KBaB₅O₉ in P2₁/c / ML-r2SCAN / valence-band hole effective mass 14 mₑ
Sc5SiO5 in P4/mmm / ML-r2SCAN / bulk modulus K 144 GPa